{"compound": "β-In₀.₅Al₁.₅O₃/β-Ga₀.₅Al₁.₅O₃, strained to β-AlIn₀.₅Ga₀.₅O₃ (010)", "method": "an ML model of a dielectric-dependent hybrid + spin-orbit coupling", "remark": "this method failed a lab check", "barrier height for electrons going from the first layer to the second layer [eV]": 0.58}
{"compound": "β-AlGaO₃/β-Al₀.₂₅In₀.₂₅Ga₁.₅O₃, strained to β-Al₀.₂₅Ga₁.₇₅O₃ (001)", "method": "an ML model of a dielectric-dependent hybrid + spin-orbit coupling", "remark": "this method failed a lab check", "barrier height for electrons going from the first layer to the second layer [eV]": -0.93}